Formula  Theory  Remark  Result
SrZr0.25Ge0.75O3–SrTiO3 heterointerface on a (001) SrSnO3 substrate  an ML model of a dielectric-dependent hybrid with spin–orbit coupling  this method failed a lab check  ΔEv (SrZr0.25Ge0.75O3 relative to SrTiO3) -0.22 eV
NaNbO3–YAlO3 heterointerface on a (001) AgNbO3 substrate  an ML model of a dielectric-dependent hybrid with spin–orbit coupling  this method failed a lab check  ΔEv (NaNbO3 relative to YAlO3) 0.15 eV
PbHf0.25Sn0.75O3–Ba0.5Sr0.5TiO3 heterointerface on a (001) LSAT substrate  an ML model of a dielectric-dependent hybrid with spin–orbit coupling  this method failed a lab check  ΔEv (PbHf0.25Sn0.75O3 relative to Ba0.5Sr0.5TiO3) 0.42 eV
SrTiO3–LaAl0.5In0.5O3 heterointerface on a (001) SrTiO3 substrate  an ML model of a dielectric-dependent hybrid with spin–orbit coupling  this method failed a lab check  ΔEv (SrTiO3 relative to LaAl0.5In0.5O3) 0.46 eV
β-(In0.125Ga0.875)2O3–β-(In0.25Ga0.75)2O3 heterointerface on a (010) β-Ga2O3 substrate  an ML model of a dielectric-dependent hybrid with spin–orbit coupling  this method failed a lab check  ΔEv (β-In0.25Ga1.75O3 relative to β-In0.5Ga1.5O3) -0.07 eV
BaTi0.75Ge0.25O3–La0.5Y0.5ScO3 heterointerface on a (001) Ba0.5Ca0.5HfO3 substrate  an ML model of a dielectric-dependent hybrid with spin–orbit coupling  this method failed a lab check  ΔEv (BaTi0.75Ge0.25O3 relative to La0.5Y0.5ScO3) 0.30 eV
Sr0.5Pb0.5TiO3–BaSnO3 heterointerface on a (001) BaHf0.75Ge0.25O3 substrate  an ML model of a dielectric-dependent hybrid with spin–orbit coupling  this method failed a lab check  ΔEv (Sr0.5Pb0.5TiO3 relative to BaSnO3) 1.37 eV
β-(Al0.375Ga0.625)2O3–β-(Al0.75Ga0.25)2O3 heterointerface on a (001) β-Ga2O3 substrate  an ML model of a dielectric-dependent hybrid with spin–orbit coupling  this method failed a lab check  ΔEv (β-Al0.75Ga1.25O3 relative to β-Al1.5Ga0.5O3) 0.23 eV
PbZr0.75Ti0.25O3–Sr0.5Pb0.5HfO3 heterointerface on a (001) Y0.5Bi0.5LuO3 substrate  an ML model of a dielectric-dependent hybrid with spin–orbit coupling  this method failed a lab check  ΔEv (PbZr0.75Ti0.25O3 relative to Sr0.5Pb0.5HfO3) 0.06 eV
PbZrO3–PbSnO3 heterointerface on a (001) SrHf0.75Ti0.25O3 substrate  an ML model of a dielectric-dependent hybrid with spin–orbit coupling  this method failed a lab check  ΔEv (PbZrO3 relative to PbSnO3) 0.35 eV
Ba0.5Pb0.5HfO3–LaScO3 heterointerface on a (001) KTa0.25Nb0.75O3 substrate  an ML model of a dielectric-dependent hybrid with spin–orbit coupling  this method failed a lab check  ΔEv (Ba0.5Pb0.5HfO3 relative to LaScO3) 0.46 eV
β-Al0.25In0.5Ga1.25O3–β-Ga2O3 heterointerface on a (−201) β-Al0.5Ga1.5O3 substrate  an ML model of a dielectric-dependent hybrid with spin–orbit coupling  this method failed a lab check  ΔEv (β-Al0.25In0.5Ga1.25O3 relative to β-Ga2O3) 0.41 eV
SrHfO3–Sr0.5Pb0.5TiO3 heterointerface on a (001) KTaO3 substrate  an ML model of a dielectric-dependent hybrid with spin–orbit coupling  this method failed a lab check  ΔEv (SrHfO3 relative to Sr0.5Pb0.5TiO3) -1.44 eV
KSbO3–SrHfO3 heterointerface on a (001) KNbO3 substrate  an ML model of a dielectric-dependent hybrid with spin–orbit coupling  this method failed a lab check  ΔEv (KSbO3 relative to SrHfO3) -0.06 eV
Ba0.5Sr0.5ZrO3–SrZrO3 heterointerface on a (001) PbHfO3 substrate  an ML model of a dielectric-dependent hybrid with spin–orbit coupling  this method failed a lab check  ΔEv (Ba0.5Sr0.5ZrO3 relative to SrZrO3) 0.05 eV
Ba0.5Ca0.5Hf0.25Sn0.75O3–Ba0.5Pb0.5TiO3 heterointerface on a (001) PbTiO3 substrate  an ML model of a dielectric-dependent hybrid with spin–orbit coupling  this method failed a lab check  ΔEv (Ba0.5Ca0.5Hf0.25Sn0.75O3 relative to Ba0.5Pb0.5TiO3) -1.67 eV